ML-hybrid DFT (HSE06) predicts that a H_i center in CaCuSF [P4/nmm] (remark: further charges may be stable) has a (0/−1) level relative to the valence band maximum of 1.56 eV. ML-hybrid DFT (HSE06) predicts that Cd vacancy in CdSe [P63mc] (remark: further charges may be stable) has a (0/−1) level relative to the valence band maximum of 0.71 eV. ML-r2SCAN with HSE06 band edges predicts that a Li_Ca center in monocalcium aluminate (CaAl2O4) [P2_1/m] (remark: further charges may be stable) has a (0/−1) level relative to the valence band maximum of 1.24 eV. ML-r2SCAN with HSE06 band edges gives H vacancy in Zn2(SO4)(OH)2 [C2/c] (remark: further charges may be stable) a (0/−1) level relative to the valence band maximum of 2.28 eV. ML-DD-RSH-CAM gives a W_Ta center in BiTa7O19 [P-6c2] (remark: further charges may be stable) a (0/−1) level relative to the valence band maximum of 4.03 eV. ML-r2SCAN+rVV10 with HSE06 band edges gives a Li_Zn center in ordered ZnTe0.25Se0.75 [P-43m] (remark: further charges may be stable) a (0/−1) level relative to the valence band maximum of 0.12 eV. ML-r2SCAN with HSE06 band edges predicts that a La_Sr center in SrZrN2 [P4/nmm] (remark: further charges may be stable) has a (0/−1) level relative to the valence band maximum of 2.58 eV. ML-r2SCAN with HSE06 band edges gives a Zr_i center in PuMg5ZrN6 [P-1] (remark: further charges may be stable) a (0/−1) level relative to the valence band maximum of 1.87 eV. ML-hybrid DFT (HSE06) predicts that a Na_Mg center in L-Mg2NF (remark: further charges may be stable) has a (0/−1) level relative to the valence band maximum of 0.75 eV. ML-r2SCAN with HSE06 band edges gives a Ti_Ta center in aluminum tantalate (AlTaO4) [I4_1md] (remark: further charges may be stable) a (0/−1) level relative to the valence band maximum of 0.78 eV. ML-hybrid DFT (HSE06) predicts that a V_In center in Ag3InO3 [R-3c] (remark: further charges may be stable) has a (0/−1) level relative to the valence band maximum of 0.75 eV. ML-hybrid DFT (HSE06) predicts that a V_Si center in KMg2Si3O8(OLi) [P-1] (remark: further charges may be stable) has a (0/−1) level relative to the valence band maximum of 2.73 eV.